Surrogate-model predictions

[surrogate HSE06] 4H-SiC (P63mc), V_Si vacancy next to a Cu interstitial: charge-neutral pair binding energy = 4.42 eV
[ML-predicted HSE06] α-quartz SiO2, nearest-neighbor pair of substitutional niobium on the silicon sublattice and carbon on the oxygen site: reaction energy gain for C_O(0) + Nb_Si(+1) → C_O–Nb_Si(+1) = 0.54 eV
[ML-HSE06] polar orthorhombic HfO2, interstitial Li next to interstitial O: E_B (neutral) = 3.17 eV
[ML-estimated HSE06] cubic BAs, Cu_B-V_As pair: binding energy for Cu_B(0) + v_As(+1) → Cu_B–v_As(+1) = 2.39 eV
[ML-predicted HSE06] α-Al2O3, Be_Al-Sb_Al complex: binding energy (positive if they attract) (Be_Al(-1) + Sb_Al(-2) → Be_Al–Sb_Al(-3)) = -0.32 eV
[ML-predicted HSE06] HfZrO4 (Pc), N on O's site next to a vacancy of Zr, an ordered alloy: complex binding energy, N_O(-1) + v_Zr(-4) → N_O–v_Zr(-5) = -0.67 eV
[surrogate HSE06] wurtzite AlN, substitutional K on the Al site with the Ga_Al substitutional defect as its nearest neighbour: binding energy for E_F pinned at the conduction band's bottom = -0.02 eV
[ML-estimated HSE06] monoclinic ZrO2, nearest-neighbour configuration of an extra Cu atom between lattice sites and Si at a site normally held by O: complex binding energy with E_F at mid-gap = 0.23 eV
[ML-HSE06] bixbyite In2O3, substitutional C on the O site as a nearest neighbour of a single B atom replacing In: binding energy (attraction positive) for B_In(0) + C_O(+4) → B_In–C_O(+4) = 2.26 eV
[ML-estimated HSE06] bulk 2H-MoS2, W substituting for Mo next to a single Be atom replacing Mo: fixed-charge binding energy for Be_Mo(-1) + W_Mo(0) → Be_Mo–W_Mo(-1) = -0.03 eV
[ML-predicted HSE06] ZB GaAs, Fe occupying one Ga site with one Mo atom in place of a host Ga atom as its nearest neighbour: binding energy, neutral complex from neutral partners = 0.64 eV
[estimated HSE06] wurtzite GaN, first-neighbour pair formed by the V_Ga defect and the N_i defect: pair binding energy for a Fermi level at the conduction band's bottom = 1.62 eV
[estimated HSE06] h-BN (P63/mmc), nearest-neighbour pair of substitutional Sn on the B site and Al substituting for B: Fermi-level-dependent binding energy at mid-gap = 0.11 eV
[ML-estimated HSE06] β-Ga2O3, Cu_Ga substitutional defect and the O monovacancy side by side: charge-neutral pair binding energy = 3.71 eV
[ML-HSE06] quartz-type GeO2, Ba on Ge's site next to a vacancy of O: binding energy of the complex formed via Ba_Ge(0) + v_O(+2) → Ba_Ge–v_O(+2) = 3.11 eV
[ML-predicted HSE06] HfSiO4 (I41/amd), Mg on Hf's site next to interstitial Be: energy lowering upon pairing, Mg_Hf(-2) + Be_i(+2) → Mg_Hf–Be_i(0) = 2.75 eV
[surrogate HSE06] ZB InP, nearest-neighbour pair of substitutional Ba on the In site and one P atom in place of a host In atom: neutral binding energy = 1.64 eV
[ML-HSE06] zinc-blende SiGe (F-43m), As_Si-Pd_Si pair, an ordered alloy: pair binding energy for a Fermi level at mid-gap = 0.33 eV
[estimated HSE06] GaSb-I, Ni on Ga's site next to interstitial Sb: binding energy (positive if they attract) (between neutral defects) = 1 eV
[estimated HSE06] cubic CaF2, complex of Zn occupying one Ca site and a vacancy left by a missing Ca atom at nearest-neighbour separation: energy lowering upon pairing, Zn_Ca(0) + v_Ca(-2) → Zn_Ca–v_Ca(-2) = 0.28 eV
[ML-HSE06] C (Fd-3m), first-neighbour pair formed by substitutional Ga on the C site and Te occupying one C site: binding energy at E_F = the conduction band's bottom = -0.05 eV
[ML-estimated HSE06] rock-salt MgO, C_O-Ti_Mg pair: pair binding energy at total charge 0 = 2.5 eV